A fitted model's guesses for real and hypothetical materials (not simulated directly):

Q: What does ML-HSE06 + spin-orbit coupling give for the interface of Hg₀.₃₇₅Zn₀.₆₂₅S with GaAs₀.₇₅P₀.₁₂₅Sb₀.₁₂₅ (substrate: In₀.₀₆₂₅Ga₀.₉₃₇₅As(001)) (remark: this method failed a lab check)?
A: The electron barrier from the first layer into the second layer is 0.53 eV.

Q: What does ML-HSE06 + spin-orbit coupling give for In0.1875Ga0.8125As0.5625P0.4375/GaAs0.4375P0.5625 on In0.175Ga0.825As(001) (remark: this method failed a lab check)?
A: The electron barrier from the first layer into the second layer is 0.18 eV.

Q: What does ML-HSE06 + spin-orbit coupling give for the interface of InAs with In₀.₆₈₇₅Ga₀.₃₁₂₅As₀.₅P₀.₅ (substrate: GaAs(001)) (remark: this method failed a lab check)?
A: The electron barrier from the first layer into the second layer is 0.36 eV.

Q: What does ML-HSE06 + spin-orbit coupling give for the interface of In₀.₃₇₅Ga₀.₆₂₅As with AlAs (substrate: In₀.₆₂₅Ga₀.₃₇₅P(001)) (remark: this method failed a lab check)?
A: The electron barrier from the first layer into the second layer is 0.49 eV.

Q: What does ML-HSE06 + spin-orbit coupling give for Zn0.125Cd0.625Mg0.25Te/Hg0.375Mg0.625S0.0625Te0.9375 on In0.75Al0.25Sb(110) (remark: this method failed a lab check)?
A: The electron barrier from the first layer into the second layer is -0.32 eV.

Task: estimate the ML-HSE06 + spin-orbit coupling result for the interface of In₀.₁₂₅Al₀.₃₇₅Ga₀.₅As₀.₁₂₅P₀.₈₇₅ with AlAs₀.₃₁₂₅P₀.₆₈₇₅ (substrate: GaAs(001)) (remark: this method failed a lab check).
Answer: electron barrier from the first layer into the second layer -0.27 eV

Task: estimate the ML-HSE06 + spin-orbit coupling result for the interface of Cd₀.₃₇₅Mg₀.₆₂₅Se with MgS₀.₄₃₇₅Se₀.₅₆₂₅ (substrate: Zn₀.₅₆₂₅Cd₀.₄₃₇₅Se(001)) (remark: this method failed a lab check).
Answer: electron barrier from the first layer into the second layer 0.63 eV

Task: estimate the ML-HSE06 + spin-orbit coupling result for the interface of Al₀.₅Ga₀.₅N with In₀.₁₂₅Al₀.₇₅Ga₀.₁₂₅N (substrate: GaN(0001)) (remark: this method failed a lab check).
Answer: electron barrier from the first layer into the second layer -0.11 eV

Q: What does ML-HSE06 + spin-orbit coupling give for the interface of In₀.₂₅Al₀.₇₅As with In₀.₈₇₅Al₀.₁₂₅P (substrate: Al₀.₅Ga₀.₅As(001)) (remark: this method failed a lab check)?
A: The electron barrier from the first layer into the second layer is -0.22 eV.

Task: estimate the ML-HSE06 + spin-orbit coupling result for the interface of In₀.₄₃₇₅Ga₀.₅₆₂₅As₀.₅₆₂₅P₀.₄₃₇₅ with In₀.₆₂₅Al₀.₁₂₅Ga₀.₂₅As₀.₃₇₅P₀.₆₂₅ (substrate: GaAs(001)) (remark: this method failed a lab check).
Answer: electron barrier from the first layer into the second layer 0.06 eV

Q: What does ML-HSE06 + spin-orbit coupling give for the interface of GaAs₀.₈₇₅Sb₀.₁₂₅ with In₀.₉₃₇₅Al₀.₀₆₂₅As₀.₁₂₅P₀.₈₇₅ (substrate: GaAs₀.₈₇₅Sb₀.₁₂₅(001)) (remark: this method failed a lab check)?
A: The electron barrier from the first layer into the second layer is -0.03 eV.

Task: estimate the ML-HSE06 + spin-orbit coupling result for AlP/ZnS0.9375Se0.0625 on GaP(001) (remark: this method failed a lab check).
Answer: electron barrier from the first layer into the second layer 0.45 eV

Task: estimate the ML-HSE06 + spin-orbit coupling result for the interface of In₀.₄₃₇₅Ga₀.₅₆₂₅P with InAs₀.₅P₀.₅ (substrate: In₀.₅Al₀.₅As(001)) (remark: this method failed a lab check).
Answer: electron barrier from the first layer into the second layer -0.43 eV

Q: What does ML-HSE06 + spin-orbit coupling give for the interface of In₀.₅Ga₀.₅As₀.₅P₀.₅ with In₀.₁₂₅Al₀.₈₇₅As (substrate: GaAs(001)) (remark: this method failed a lab check)?
A: The electron barrier from the first layer into the second layer is 0.26 eV.

Task: estimate the ML-HSE06 + spin-orbit coupling result for the interface of Hg₀.₃₇₅Zn₀.₆₂₅Te with InP (substrate: MgSe₀.₁₈₇₅Te₀.₈₁₂₅(110)) (remark: this method failed a lab check).
Answer: electron barrier from the first layer into the second layer -0.64 eV

Q: What does ML-HSE06 + spin-orbit coupling give for the interface of In₀.₃₁₂₅Ga₀.₆₈₇₅Sb with In₀.₂₅Al₀.₅Ga₀.₂₅Sb (substrate: Al₀.₆₈₇₅Ga₀.₃₁₂₅Sb(001)) (remark: this method failed a lab check)?
A: The electron barrier from the first layer into the second layer is 0.55 eV.

Task: estimate the ML-HSE06 + spin-orbit coupling result for the interface of Zn₀.₁₈₇₅Cd₀.₈₁₂₅S with Hg₀.₁₂₅Mg₀.₈₇₅S₀.₆₈₇₅Te₀.₃₁₂₅ (substrate: GaAs(001)) (remark: this method failed a lab check).
Answer: electron barrier from the first layer into the second layer 0.69 eV

Task: estimate the ML-HSE06 + spin-orbit coupling result for the interface of InAs₀.₁₂₅P₀.₈₇₅ with In₀.₁₂₅Al₀.₆₂₅Ga₀.₂₅As₀.₃₇₅Sb₀.₆₂₅ (substrate: Al₀.₆₂₅Ga₀.₃₇₅As₀.₄₃₇₅Sb₀.₅₆₂₅(001)) (remark: this method failed a lab check).
Answer: electron barrier from the first layer into the second layer 0.83 eV

Q: What does ML-HSE06 + spin-orbit coupling give for In0.5625Ga0.4375Sb/In0.75Ga0.25As on InAs0.5625Sb0.4375(001) (remark: this method failed a lab check)?
A: The electron barrier from the first layer into the second layer is -0.74 eV.

Task: estimate the ML-HSE06 + spin-orbit coupling result for the interface of GaAs₀.₈₁₂₅Sb₀.₁₈₇₅ with Al₀.₂₅Ga₀.₇₅As₀.₅P₀.₅ (substrate: Ge(110)) (remark: this method failed a lab check).
Answer: electron barrier from the first layer into the second layer 0.25 eV

Q: What does ML-HSE06 + spin-orbit coupling give for the interface of In₀.₃₁₂₅Al₀.₁₈₇₅Ga₀.₅Sb with MgS₀.₆₈₇₅Se₀.₃₁₂₅ (substrate: InP(001)) (remark: this method failed a lab check)?
A: The electron barrier from the first layer into the second layer is 0.26 eV.

Task: estimate the ML-HSE06 + spin-orbit coupling result for the interface of In₀.₀₆₂₅Al₀.₉₃₇₅As with Al₀.₄₃₇₅Ga₀.₅₆₂₅As (substrate: GaAs(110)) (remark: this method failed a lab check).
Answer: electron barrier from the first layer into the second layer 0.26 eV

Task: estimate the ML-HSE06 + spin-orbit coupling result for the interface of InAs₀.₆₂₅P₀.₃₇₅ with In₀.₅₆₂₅Ga₀.₄₃₇₅N₀.₁₂₅Sb₀.₈₇₅ (substrate: InP(001)) (remark: this method failed a lab check).
Answer: electron barrier from the first layer into the second layer 0.50 eV

Task: estimate the ML-HSE06 + spin-orbit coupling result for In0.125Al0.6875Ga0.1875N/In0.1875Al0.8125N on ZnO(0001) (remark: this method failed a lab check).
Answer: electron barrier from the first layer into the second layer -0.05 eV

Task: estimate the ML-HSE06 + spin-orbit coupling result for the interface of Ga₀.₅Al₀.₅As₀.₇₅Sb₀.₂₅ with In₀.₁₈₇₅Al₀.₈₁₂₅As (substrate: In₀.₉₃₇₅Ga₀.₀₆₂₅As(001)) (remark: this method failed a lab check).
Answer: electron barrier from the first layer into the second layer 0.09 eV

Task: estimate the ML-HSE06 + spin-orbit coupling result for the interface of Al₀.₄₃₇₅Ga₀.₅₆₂₅Sb with In₀.₅Al₀.₅As₀.₈₇₅Sb₀.₁₂₅ (substrate: InAs(110)) (remark: this method failed a lab check).
Answer: electron barrier from the first layer into the second layer -0.77 eV

Q: What does ML-HSE06 + spin-orbit coupling give for Si0.25Ge0.75/Si0.84375Sn0.15625 on Si0.75Ge0.25(001) (remark: this method failed a lab check)?
A: The electron barrier from the first layer into the second layer is -0.30 eV.

Task: estimate the ML-HSE06 + spin-orbit coupling result for the interface of In₀.₆₈₇₅Ga₀.₃₁₂₅As₀.₂₅P₀.₇₅ with GaAs₀.₀₆₂₅Sb₀.₉₃₇₅ (substrate: InSb(001)) (remark: this method failed a lab check).
Answer: electron barrier from the first layer into the second layer 0.44 eV

Task: estimate the ML-HSE06 + spin-orbit coupling result for the interface of GaAs₀.₉₃₇₅P₀.₀₆₂₅ with Si (substrate: Si(001)) (remark: this method failed a lab check).
Answer: electron barrier from the first layer into the second layer -0.40 eV

Task: estimate the ML-HSE06 + spin-orbit coupling result for the interface of Al₀.₅Ga₀.₅As₀.₁₂₅P₀.₈₇₅ with Al₀.₈₁₂₅Ga₀.₁₈₇₅As₀.₅P₀.₅ (substrate: GaAs(001)) (remark: this method failed a lab check).
Answer: electron barrier from the first layer into the second layer 0.02 eV

Q: What does ML-HSE06 + spin-orbit coupling give for the interface of In₀.₄₃₇₅Al₀.₅₆₂₅As₀.₂₅Sb₀.₇₅ with In₀.₅₆₂₅Ga₀.₄₃₇₅As₀.₀₆₂₅P₀.₉₃₇₅ (substrate: In₀.₆₈₇₅Ga₀.₃₁₂₅P(001)) (remark: this method failed a lab check)?
A: The electron barrier from the first layer into the second layer is -0.16 eV.

Task: estimate the ML-HSE06 + spin-orbit coupling result for Mg0.375Cd0.0625Zn0.5625O/In0.0625Ga0.9375N on GaN(0001) (remark: this method failed a lab check).
Answer: electron barrier from the first layer into the second layer -0.16 eV